These calculated values have been blurred a little, so none is exact

Formula & Symmetry & Case & Theory & Result \\
\hline
h-boron nitride & - & C$_\text{N}$–B$_\text{N}$ pair & approximate DFT-HSE06 & binding energy (positive if they attract) (between neutral defects) 0.41 eV \\
4H-carborundum & - & Va$_\text{C}$–P$_\text{C}$ pair & approximate DFT-HSE06 & binding energy (positive if they attract) (Fermi level at mid-gap) 0.51 eV \\
HfO2 & Pca21 & La on Hf's site next to Sr on Hf's site & approximate DFT-HSE06 & binding energy (positive if they attract) (La_Hf(-1) + Sr_Hf(-2) → La_Hf–Sr_Hf(-3)) -0.23 eV \\
diamond cubic elemental silicon & Fd$\bar{3}$m & P$_\text{Si}$–In$_\text{Si}$ pair & approximate DFT-HSE06 & binding energy (positive if they attract) (Fermi level at the conduction band's bottom) 0.52 eV \\